Predictions of a model fitted to DFT (not calculations):

CoCr3P6O24 (P1); ML-r2SCAN+U (remark: probably metallic, and in good metals electrons carry most of the heat); theoretical minimum κ_L 1.44 W/(m K)
Si5Au4Ga (P4/mmm); ML-r2SCAN meta-GGA (remark: probably metallic, and in good metals electrons carry most of the heat); theoretical minimum κ_L 0.589 W/(m K)
Sc4Ag2ZnMg (R-3m); ML-r2SCAN meta-GGA (remark: probably metallic, and in good metals electrons carry most of the heat); theoretical minimum κ_L 0.752 W/(m K)
intermetallic YPb2Sn (Cmcm); ML-r2SCAN meta-GGA (remark: probably metallic, and in good metals electrons carry most of the heat); theoretical minimum κ_L 0.347 W/(m K)
BiHfPt2O8 (bismuth hafnium platinum oxide) (P4/mmm); ML-r2SCAN meta-GGA (remark: probably metallic, and in good metals electrons carry most of the heat); theoretical minimum κ_L 1.18 W/(m K)
Ca4Mg3F14 (calcium magnesium fluoride) (P-62m); ML-r2SCAN meta-GGA; theoretical minimum κ_L 1.48 W/(m K)
intermetallic Pd2PtAl (P4/mmm); ML-r2SCAN meta-GGA (remark: probably metallic, and in good metals electrons carry most of the heat); theoretical minimum κ_L 0.88 W/(m K)
ordered CaSe0.75S0.25 (Pmn21); ML-r2SCAN+rVV10; theoretical minimum κ_L 0.544 W/(m K)
intermetallic Mg6MnGa2 (Cm); ML-r2SCAN meta-GGA (remark: probably metallic, and in good metals electrons carry most of the heat); theoretical minimum κ_L 0.84 W/(m K)
Rh2Co(SO4)2(TeO3)2 (P-1); ML-r2SCAN+U; theoretical minimum κ_L 1.03 W/(m K)
SrPdWO6 (strontium palladium tungsten oxide) (R3); ML-r2SCAN meta-GGA; theoretical minimum κ_L 1.00 W/(m K)
LaTiNb3O11 (C2); ML-r2SCAN meta-GGA; theoretical minimum κ_L 1.34 W/(m K)
Ca2MnO3 (calcium manganese oxide) (P-3m1); ML-r2SCAN+U; theoretical minimum κ_L 1.64 W/(m K)
LuRuB2 (lutetium ruthenium boride) (Pnma); ML-r2SCAN meta-GGA (remark: probably metallic, and in good metals electrons carry most of the heat); theoretical minimum κ_L 1.38 W/(m K)
Cu4NiMn7O16 (copper nickel manganese oxide) (C2221); ML-r2SCAN+U; theoretical minimum κ_L 1.60 W/(m K)
ZrIrGa (P-62m); ML-r2SCAN meta-GGA (remark: probably metallic, and in good metals electrons carry most of the heat); theoretical minimum κ_L 0.825 W/(m K)
intermetallic PtBa4Ga2 (Cmmm); ML-r2SCAN meta-GGA (remark: probably metallic, and in good metals electrons carry most of the heat); theoretical minimum κ_L 0.252 W/(m K)
EuPdP (europium palladium phosphide) (P63/mmc); ML-r2SCAN meta-GGA (remark: probably metallic, and in good metals electrons carry most of the heat); theoretical minimum κ_L 0.657 W/(m K)
FeSi2Ge2Ir2 (C2/m); ML-r2SCAN meta-GGA (remark: probably metallic, and in good metals electrons carry most of the heat); theoretical minimum κ_L 1.03 W/(m K)
Zn3Sn2Se2 (zinc tin selenide) (R-3m); ML-r2SCAN meta-GGA (remark: probably metallic, and in good metals electrons carry most of the heat); theoretical minimum κ_L 0.478 W/(m K)
intermetallic MnIr6Co5 (Cmmm); ML-r2SCAN meta-GGA (remark: probably metallic, and in good metals electrons carry most of the heat); theoretical minimum κ_L 1.09 W/(m K)
C5H9N2O8Gd (C2221); ML-r2SCAN+rVV10; theoretical minimum κ_L 1.12 W/(m K)
Ba3As2O8 (R-3m); ML-r2SCAN meta-GGA; theoretical minimum κ_L 0.86 W/(m K)
Zr4CoSnP2 (Pm); ML-r2SCAN meta-GGA (remark: probably metallic, and in good metals electrons carry most of the heat); theoretical minimum κ_L 1.00 W/(m K)
intermetallic RuCo2 (P-3m1); ML-r2SCAN meta-GGA (remark: probably metallic, and in good metals electrons carry most of the heat); theoretical minimum κ_L 1.38 W/(m K)
Ca9Si3N2 (P-3m1); ML-r2SCAN meta-GGA (remark: probably metallic, and in good metals electrons carry most of the heat); theoretical minimum κ_L 0.91 W/(m K)
Ba2In2O5 (barium indium oxide) (Ama2); ML-r2SCAN+U; theoretical minimum κ_L 0.85 W/(m K)
Co4Ta2O9 (cobalt tantalum oxide) (P-3c1); ML-r2SCAN+U; theoretical minimum κ_L 1.30 W/(m K)
CdGa2O4 (cadmium gallium oxide) (P-42m); ML-r2SCAN meta-GGA; theoretical minimum κ_L 1.05 W/(m K)
Sr3Rh4B2 (strontium rhodium boride) (C2/m); ML-r2SCAN meta-GGA (remark: probably metallic, and in good metals electrons carry most of the heat); theoretical minimum κ_L 0.682 W/(m K)
CaSr2Ge6N4O9 (Pccm); ML-r2SCAN meta-GGA; theoretical minimum κ_L 1.07 W/(m K)
intermetallic Ti2V3Mo (P31m); ML-r2SCAN meta-GGA (remark: probably metallic, and in good metals electrons carry most of the heat); theoretical minimum κ_L 0.99 W/(m K)